an ML model of a learned potential predicts that amorphous Si0.89Sc0.11O1.184N0.507 has a mass per unit volume of 2.64 g/cc.